ordered AgGa0.5Al0.5Te2 (I-4, tetragonal), Ge replacing Al, growth conditions giving the lowest defect formation energy by ML-r²SCAN+rVV10 with HSE06 band edges (remark: further charges may be stable) => formation energy ΔE_f with the Fermi level at the center of the bandgap 0.72 eV